Estimates from a network trained on simulations for possibly hypothetical materials (not calculations).

Q: What does ML-r²SCAN give for amorphous SiO2/HfO2 with an oxide layer of 75% Ta and 25% Sc (remark: a learned potential made the glass; this method failed a lab check; the HfO2 is largely crystalline)?
A: The ΔVT is -0.119 V.

Task: estimate the ML-r²SCAN with HSE06 band edges result for the H interstitial (H_i) in Ga2S3 (space group No. 9) (at the allowed chemical potentials that minimize its formation energy) (remark: further charges may be stable).
Answer: defect formation energy at mid-gap 1.15 eV